Estimates, from a fitted model

For each compound: ML-estimated average atomic volume [Å³]; ML-estimated thermal conductivity [W/mK]; ML-estimated formation enthalpy [eV/atom]
NdGe2Ir2 17.79 17 -0.82
EuNb2 22.8 12 0.02
K2LaF5 17.31 1.9 -3.74
RbAg5(AsSe4)2 26.2 0.24 -0.25
RbMgBr3 30.7 0.72 -1.96
Ce10Fe5Br4 26.5 1.5 -0.78
Ca2H3C9O6F 11.23 2.0 -1.08
NaGdAg2Sn2Cl14 27.1 0.44 -1.39
ZnCu2H4W2O8 (P21/c) 10.20 2.0 -1.41
Ba2AgNi3O6 14.25 1.9 -1.70
LuV3Fe4O12 10.30 2.7 -2.29
BaSrF4 17.98 3.6 -4.20
Co8.83Fe0.17S8 14.29 9 -0.51
KBPO4Cl 14.84 2.3 -2.49
GaNa3Se3 25.5 1.2 -1.16
BaZnF5 14.08 1.4 -3.04
SrMnPHO5 11.66 1.7 -2.57
RbMgZn2F7 13.22 2.2 -3.07
Rb5P3Si 32.6 0.8 -0.56
Li2NiSi3O8 10.87 3.8 -2.74
Ce5Pb3F 29.1 0.9 -1.24
Sr2Ge6S11 23.2 1.2 -0.87
CoC20N6O8F8 14.38 2.6 -0.53
PSbSe (Pnma, No. 62) 25.8 2.2 -0.13
Ta3Co (Cmcm, No. 63) 16.14 23 -0.13
CuSr2SiH2O6 12.39 2.2 -2.40
CdH9C4Br2O 12.16 1.1 -0.30
PtMnS4 18.40 10 -0.57
Rb2AgAs 32.9 0.9 -0.41
Ba3Bi2WO9 (P-3c1, No. 165) 16.13 1.0 -2.38
H8MgPC6ClO3 11.48 1.9 -0.59
BiF6Ba5OCl4 22.1 0.9 -3.30